# Learned estimates of DFT results for materials that may not exist (not simulated directly)

ML-r2SCAN meta-GGA run on Cu₈Ge₃ in #12 finished: estimated band gap = 0.00 eV
ML-r2SCAN meta-GGA run on Rh₃Zr₂Mg in #123 finished: bulk modulus = 147 GPa
ML-r2SCAN+rVV10 run on BaI2 in Fm-3m finished: energy of formation = -2.08 eV per atom
ML-r2SCAN+rVV10 with HSE06 band edges run on Ia-3 Y2O3(110) on I4/mmm Ba2ZnN2(110) finished: valence offset (film less substrate) = -2.44 eV